Learned estimates of DFT results for materials that may not exist (not first-principles results)

ML-HSE06 hybrid DFT run on LiAl5Te8 (space group No. 5) finished: predicted electronic band gap E_g with SOC included = 1.80 eV
ML-r2SCAN meta-GGA run on BaSr2Ga (space group No. 63) finished: predicted electronic band gap E_g with SOC included = 0.00 eV
ML-r²SCAN+rVV10 run on Sr8Sb3BrNCl3 (space group No. 4) finished: predicted electronic band gap E_g with SOC included = 1.38 eV
ML-HSE06 hybrid DFT run on Be3SeTe2 (space group Cc) finished: predicted electronic band gap E_g with SOC included = 2.59 eV
ML-HSE06 hybrid DFT run on Am2Mo3O12 (space group C2/c) finished: predicted electronic band gap E_g with SOC included = 2.85 eV
ML-HSE06 hybrid DFT run on KRbIn4Br6Cl4 (space group P2/m) finished: predicted electronic band gap E_g with SOC included = 3.09 eV
ML-HSE06 hybrid DFT run on Ba2Sr4Si3Pd3O18 (space group No. 225) finished: predicted electronic band gap E_g with SOC included = 1.77 eV
ML-HSE06 hybrid DFT run on Li2ZnSiTeSe3 (space group Cm) finished: predicted electronic band gap E_g with SOC included = 2.42 eV